Surrogate-model predictions

cubic diamond (C), substitutional Al on the C site in the first coordination shell of the Pd-on-C substitution by ML-HSE06 -> complex binding energy with E_F at the valence band's top 3.94 eV
monoclinic HfO2, Fe_i interstitial beside a Nb atom occupying a Hf site by ML-predicted HSE06 -> binding energy of the pair in charge state -3 0.18 eV